Calculated results with some random noise added

Crystal & Case & Theory & Acceptor level (0/-1) above Ev [eV] \\
\hline
theta-aluminum oxide & N_O-Hf_Al & approximate hybrid DFT (HSE06) & 5.75 \\